# Estimates from a network trained on simulations for real and hypothetical materials

We ran ML-r2SCAN meta-GGA on Zn2AgSb2 (space group C2/m) and found that its elastic constant C66 is 17.3 GPa.
We ran ML-r2SCAN meta-GGA on CuThMg (space group P4/mmm) and found that its elastic constant C66 is 31.6 GPa.
When ScTiCuRu (space group P4mm) is calculated with ML-r2SCAN meta-GGA, the elastic constant C66 is 60.9 GPa.
We ran ML-r2SCAN meta-GGA on Cd3As2S8 (space group P-4n2) and found that its elastic constant C66 is 13.2 GPa.
When BaLaNi2C4 (space group Amm2) is calculated with ML-r2SCAN meta-GGA, the elastic constant C66 is 48.1 GPa.
When TaMn2Cr2Ir2 (space group I-42m) is calculated with ML-r2SCAN meta-GGA, the elastic constant C66 is 110.5 GPa.
When C24H26N4Sb2O16 (space group P-1) is calculated with ML-r2SCAN+rVV10, the elastic constant C66 is 8.3 GPa.
When GdRuZnB6 (space group P-1) is calculated with ML-r2SCAN meta-GGA, the elastic constant C66 is 177.1 GPa.
When Na4Li2Al2Se9 (space group C2/c) is calculated with ML-r2SCAN meta-GGA, the elastic constant C66 is 15.5 GPa.
When ScNbPd4 (space group Pmmm) is calculated with ML-r2SCAN meta-GGA, the elastic constant C66 is 94.0 GPa.
We ran ML-r2SCAN meta-GGA on Ca4MgAu5 (space group P4/mmm) and found that its elastic constant C66 is 28.9 GPa.
We ran ML-r2SCAN meta-GGA on CrSiSe2 (space group Pmn21) and found that its elastic constant C66 is 36.3 GPa.
We ran ML-r2SCAN meta-GGA on Ca3Hf2TaC6 (space group C2/m) and found that its elastic constant C66 is 105.5 GPa.
We ran ML-r2SCAN meta-GGA on VScSi (space group P4/nmm) and found that its elastic constant C66 is 131.5 GPa.
When N22H42Si2 (space group P-1) is calculated with ML-r2SCAN+rVV10, the elastic constant C66 is 10.6 GPa.
We ran ML-r2SCAN meta-GGA on TiHgCu (space group P4/nmm) and found that its elastic constant C66 is 36.9 GPa.
We ran ML-r2SCAN+U+rVV10 on Al2VCl8 (space group P2_1/c) and found that its elastic constant C66 is 7.0 GPa.
We ran ML-r2SCAN meta-GGA on Ti16Mn4W3N18 (space group I4/m) and found that its elastic constant C66 is 167.2 GPa.
When AlZr3GeSiSe3 (space group Pmn2_1) is calculated with ML-r2SCAN meta-GGA, the elastic constant C66 is 83.5 GPa.
When Ca2TeZn (space group P4/ncc) is calculated with ML-r2SCAN meta-GGA, the elastic constant C66 is 28.8 GPa.
We ran ML-r2SCAN meta-GGA on LaMn2Ge2 (space group I4/mmm) and found that its elastic constant C66 is 51.7 GPa.
We ran ML-r2SCAN+U on SnCoSi2O6 (space group C2/c) and found that its elastic constant C66 is 46.8 GPa.
When LaScCo (space group I4/mmm) is calculated with ML-r2SCAN meta-GGA, the elastic constant C66 is 27.2 GPa.
When SrMnCoP2 (space group I-4m2) is calculated with ML-r2SCAN meta-GGA, the elastic constant C66 is 55.0 GPa.
We ran ML-r2SCAN meta-GGA on Al6Fe2GePd26 (space group Pmmm) and found that its elastic constant C66 is 91.1 GPa.
When HoTi8Re6Si2Ag (space group Pmc2_1) is calculated with ML-r2SCAN meta-GGA, the elastic constant C66 is 79.0 GPa.
When Ca4Cr3CuS8O24 (space group P1) is calculated with ML-r2SCAN+U, the elastic constant C66 is 26.9 GPa.
We ran ML-r2SCAN meta-GGA on KPuO2(NO3)3 (space group C2/c) and found that its elastic constant C66 is 2.8 GPa.
We ran ML-r2SCAN+rVV10 on C12H12Br4CuN2 (space group P-1) and found that its elastic constant C66 is 5.6 GPa.
When PtRh5Al4 (space group P4/mmm) is calculated with ML-r2SCAN meta-GGA, the elastic constant C66 is 119.0 GPa.
When CaHfMnTeO8 (space group Cmmm) is calculated with ML-r2SCAN meta-GGA, the elastic constant C66 is 40.7 GPa.
When Sr2GaSnN (space group P21/m) is calculated with ML-r2SCAN+rVV10, the elastic constant C66 is 33.2 GPa.